Estimates for ideal, clean interfaces

Fd-3m LaRh2(100) on I41/a BaWO4(001) by surrogate r²SCAN+rVV10 (remark: this method failed a lab check: work of separation) → work of separation (WoS) 1.01 J m⁻²